Machine-learning estimates, not calculations

surrogate r2SCAN+rVV10 predicts that Ta3Al2C (100) (P4132)/Ti3Ge (110) (I-4) has a work of separation of 3.72 J/m².
surrogate r2SCAN+rVV10 gives Pm-3m Pd3Sn(100) on Pm-3m ZrIr3(100) a work of separation of 5.26 J/m².
surrogate r2SCAN+rVV10 predicts that TiAl3 (101) (I4/mmm)/BaAg5 (0001) (P6/mmm) has a work of separation of 2.34 J/m².
surrogate r2SCAN+rVV10 gives Pm-3m HoHg(110) on Immm Nb3B4(101) a work of separation of 3.2 J/m².
surrogate r2SCAN+rVV10 gives Cmcm Nb2B3(111) on Cmcm CaTi2O4(001) a work of separation of 2.06 J/m².
surrogate r2SCAN+rVV10 gives I-43d Y2C3(100) on P4/nmm PrOCl(001) (remark: this method failed a lab check: work of separation) a work of separation of 0.63 J/m².
surrogate r2SCAN+rVV10 predicts that CoGe (001) (C2/m)/SrZnF4 (001) (I41/a) (remark: this method failed a lab check: work of separation) has a work of separation of 0.82 J/m².
surrogate r2SCAN+rVV10 gives Zn (0001) bonded to litharge-structured PbO (001) (remark: this method failed a lab check: a work of adhesion's change between two substrates) a work of separation of 0.35 J/m².
surrogate r2SCAN+rVV10 gives Cu6Sn5 (100) (C2/c)/K2SnCl6 (110) (Fm-3m) (remark: this method failed a lab check: work of separation) a work of separation of 0.35 J/m².
surrogate r2SCAN+rVV10 predicts that Ta2C (10-10) (P-3m1)/LaNi2 (100) (Fd-3m) has a work of separation of 4.33 J/m².
surrogate r2SCAN+rVV10 gives NbO (100) (Pm-3m)/CaMg2As2 (10-11) (P-3m1) (remark: this method failed a lab check: work of separation) a work of separation of 1.34 J/m².
surrogate r2SCAN+rVV10 predicts that Ta2N (0001) (P-31m)/Sc3InN (110) (Pm-3m) has a work of separation of 3.24 J/m².
surrogate r2SCAN+rVV10 predicts that RbH (100) (Fm-3m)/InSe (0001) (P63/mmc) has a work of separation of 0.24 J/m².
surrogate r2SCAN+rVV10 gives LaMg (100) (Pm-3m)/Ir3Si4 (100) (Pnma) a work of separation of 2.92 J/m².
surrogate r2SCAN+rVV10 predicts that Ni3C (01-12) (R-3c)/KErTe2 (10-14) (R-3m) (remark: this method failed a lab check: work of separation) has a work of separation of 1.87 J/m².
surrogate r2SCAN+rVV10 gives Pnma Ir3Si4(100) on Pnma IrGe(011) a work of separation of 3.76 J/m².
surrogate r2SCAN+rVV10 gives R-3c Cr2O3(0001) on P-3m1 CaCd2As2(0001) a work of separation of 1.22 J/m².
surrogate r2SCAN+rVV10 predicts that Fe4N (111) (Pm-3m)/LaPt2 (111) (Fd-3m) has a work of separation of 3.04 J/m².
surrogate r2SCAN+rVV10 gives ZnP2 (001) (P43212)/LuNbO4 (010) (C2/c) a work of separation of 0.78 J/m².
surrogate r2SCAN+rVV10 gives Hf(0001) on Ti-ended Ti3AlC2(0001) (312 MAX structure) (remark: this method has passed no lab check, and failed one on pairs that react) a work of separation of 4.07 J/m².
surrogate r2SCAN+rVV10 predicts that Y2C3 (110) (I-43d)/TaMoN (001) (P4/nmm) has a work of separation of 1.78 J/m².
surrogate r2SCAN+rVV10 gives ScPd3 (110) (Pm-3m)/W (100) (Im-3m) a work of separation of 4.62 J/m².
surrogate r2SCAN+rVV10 gives Cu15Si4 (110) (I-43d)/Ag2O (110) (Pn-3m) (remark: this method failed a lab check: work of separation) a work of separation of 2.3 J/m².
surrogate r2SCAN+rVV10 predicts that HoAs (100) (Fm-3m)/TbPO4 (110) (I41/amd) (remark: this method failed a lab check: work of separation) has a work of separation of 0.88 J/m².
surrogate r2SCAN+rVV10 gives Fm-3m CaF2(110) on P4/nmm LaCuOS(001) a work of separation of 0.64 J/m².
surrogate r2SCAN+rVV10 predicts that PdGa (100) (P213)/NiSi (011) (Pnma) has a work of separation of 2.59 J/m².
surrogate r2SCAN+rVV10 gives TiAl3 (001) (I4/mmm)/ScNi2 (100) (Fd-3m) a work of separation of 3.68 J/m².
surrogate r2SCAN+rVV10 predicts that TiN (100) (Fm-3m)/Ar (100) (Fm-3m) (remark: this method failed a lab check: work of separation) has a work of separation of 0.16 J/m².
surrogate r2SCAN+rVV10 predicts that ZrTe (11-20) (P-6m2)/MgBr2 (0001) (P-3m1) (remark: this method failed a lab check: work of separation) has a work of separation of 0.24 J/m².
surrogate r2SCAN+rVV10 gives Mo3Ge (110) (Pm-3n)/CdS (110) (F-43m) (remark: this method failed a lab check: work of separation) a work of separation of 2.33 J/m².
surrogate r2SCAN+rVV10 predicts that Fm-3m LaMg3(111) on Fm-3m ZrB12(111) has a work of separation of 4.22 J/m².
surrogate r2SCAN+rVV10 gives PtSe2 (0001) (P-3m1)/DyH2 (111) (Fm-3m) a work of separation of 1.65 J/m².